Al2S5Ag2: ML-estimated volume per atom = 21.0 Å^3